| crystal | symmetry | functional | remark | result |
|---|---|---|---|---|
| W$_{2}$Ca$_{3}$Ba$_{3}$N$_{8}$ | P2$_{1}$2$_{1}$2$_{1}$, No. 19 | ML-r²SCAN | - | hole effective mass m$_{h}$* 9.4 m0 |
| interface of Si$_{1-x}$Ge$_{x}$ (x = 0.28125) with GaAs$_{1-x}$P$_{x}$ (x = 0.875) on Ge(001) | - | ML-HSE06 with spin–orbit coupling | this method failed a lab check | VBO (first layer relative to the second layer) 0.26 eV |